# Surrogate-model predictions for materials that may not exist (not simulated directly)

amorphous GeO2 in contact with ML MoS2 by ML-r²SCAN with hybrid band edges (remark: a learned potential made the glass; this method failed a lab check) → electron barrier 0.81 eV
amorphous Ti0.9Ba0.1O1.9 on 4H-SiC by ML-r²SCAN with hybrid band edges (remark: a learned potential made the glass; this method failed a lab check) → electron barrier -0.35 eV
amorphous Ho0.7Zr0.3O1.65 in contact with ML MoSe2 by ML-r²SCAN with hybrid band edges (remark: a learned potential made the glass; this method failed a lab check; 4f levels left out) → electron barrier 2.76 eV
amorphous B1O0.91N0.39 on GaN by ML-r²SCAN with hybrid band edges (remark: a learned potential made the glass; this method failed a lab check) → electron barrier 4.26 eV
amorphous Ga0.8Sn0.2O1.6 on GaAs by ML-r²SCAN with hybrid band edges (remark: a learned potential made the glass; this method failed a lab check) → electron barrier -0.58 eV
amorphous Sc0.9Zr0.1O0.94N0.4 on monolayer WS2 by ML-r²SCAN with hybrid band edges (remark: a learned potential made the glass; this method failed a lab check) → electron barrier 1.96 eV
amorphous Ta0.8V0.2O1.52N0.65 in contact with ML MoS2 by ML-r²SCAN with hybrid band edges (remark: a learned potential made the glass; this method failed a lab check) → electron barrier 0.60 eV
amorphous Al0.6Y0.4O1.5 in contact with 4H-SiC by ML-r²SCAN with hybrid band edges (remark: a learned potential made the glass; this method failed a lab check) → electron barrier 0.78 eV
amorphous Si0.6P0.4O2.2 in contact with Si by ML-r²SCAN with hybrid band edges (remark: a learned potential made the glass; this method failed a lab check) → electron barrier 3.41 eV
amorphous Sc2Zr2O7 on Si by ML-r²SCAN with hybrid band edges (remark: a learned potential made the glass; this method failed a lab check) → electron barrier 1.30 eV
amorphous Al0.8Si0.2O1.6 in contact with Si by ML-r²SCAN with hybrid band edges (remark: a learned potential made the glass; this method failed a lab check) → electron barrier 1.74 eV
amorphous Ca0.7Hf0.3O1.3 in contact with InGaSb2 by ML-r²SCAN with hybrid band edges (remark: a learned potential made the glass; this method failed a lab check) → electron barrier 2.76 eV
amorphous Sc0.5Y0.5O1.09N0.27 on monolayer MoS2 by ML-r²SCAN with hybrid band edges (remark: a learned potential made the glass; this method failed a lab check) → electron barrier 2.88 eV
amorphous Ge2Ho2O7 in contact with GaN by ML-r²SCAN with hybrid band edges (remark: a learned potential made the glass; this method failed a lab check; 4f levels left out) → electron barrier 1.35 eV
amorphous Mg0.9Ge0.1O1.1 in contact with GaN by ML-r²SCAN with hybrid band edges (remark: a learned potential made the glass; this method failed a lab check) → electron barrier 0.95 eV
amorphous Nb0.9Hf0.1O2.45 in contact with InAlAs2 by ML-r²SCAN with hybrid band edges (remark: a learned potential made the glass; this method failed a lab check) → electron barrier 0.37 eV
amorphous Sc0.9Hf0.1O1.55 on GaN by ML-r²SCAN with hybrid band edges (remark: a learned potential made the glass; this method failed a lab check) → electron barrier 1.70 eV
amorphous Dy0.6Al0.4O1.5 in contact with InAlAs2 by ML-r²SCAN with hybrid band edges (remark: a learned potential made the glass; this method failed a lab check; 4f levels left out) → electron barrier 1.85 eV
amorphous Nb0.6Al0.4O2.1 on GaAs by ML-r²SCAN with hybrid band edges (remark: a learned potential made the glass; this method failed a lab check) → electron barrier 0.97 eV
amorphous SrSnO3 in contact with GaAs by ML-r²SCAN with hybrid band edges (remark: a learned potential made the glass; this method failed a lab check) → electron barrier 0.09 eV
amorphous Nb0.7Ac0.3O2.2 in contact with 4H-SiC by ML-r²SCAN with hybrid band edges (remark: a learned potential made the glass; this method failed a lab check) → electron barrier -0.14 eV
amorphous Ti0.9Y0.1O1.95 in contact with ML MoSe2 by ML-r²SCAN with hybrid band edges (remark: a learned potential made the glass; this method failed a lab check) → electron barrier 0.19 eV
amorphous Er0.6B0.4O1.5 in contact with GaAs by ML-r²SCAN with hybrid band edges (remark: a learned potential made the glass; this method failed a lab check; 4f levels left out) → electron barrier 2.60 eV
amorphous N0.6Si0.4O2.3 in contact with GaAs by ML-r²SCAN with hybrid band edges (remark: a learned potential made the glass; this method failed a lab check) → electron barrier 2.48 eV